Machine-learning estimates, not calculations

theta-aluminium oxide, Al interstitial neighboring a Be interstitial
functional: surrogate HSE06
binding energy (positive if they attract) (Al_i(+2) + Be_i(0) → Al_i–Be_i(+2)): 0.97 eV

h-boron nitride, N-on-B antisite neighboring a Mn interstitial
functional: ML-predicted HSE06
binding energy (positive if they attract) (N_B(-1) + Mn_i(0) → N_B–Mn_i(-1)): 3.58 eV

Si (elemental silicon), Te at a substitutional site neighboring a Co interstitial
functional: surrogate HSE06
binding energy (positive if they attract) (Te_Si(0) + Co_i(0) → Te_Si–Co_i(0)): 0.45 eV

α-quartz SiO2 in P3221, interstitial Fe next to interstitial Na
functional: estimated HSE06
binding energy (positive if they attract) (Fe_i(+2) + Na_i(+1) → Fe_i–Na_i(+3)): -1.72 eV

tungstenite (tungsten(IV) sulfide) in P63/mmc, O substitutional on S neighboring a P substitutional on S
functional: ML-predicted HSE06
binding energy (positive if they attract) (Fermi level at mid-gap): -0.01 eV

wurtzite AlN in P63mc, Si on Al's site next to interstitial O
functional: ML-estimated HSE06
binding energy (positive if they attract) (Si_Al(+1) + O_i(0) → Si_Al–O_i(+1)): 0.16 eV

4H-SiC in P63mc, P on Si's site next to Ti on C's site
functional: estimated HSE06
binding energy (positive if they attract) (P_Si(+1) + Ti_C(-1) → P_Si–Ti_C(0)): 1.5 eV

ceria (cerium(IV) oxide) in Fm-3m, Mg substitutional on Ce neighboring a Li interstitial
functional: ML-estimated HSE06
binding energy (positive if they attract) (Mg_Ce(-2) + Li_i(+1) → Mg_Ce–Li_i(-1)): 0.92 eV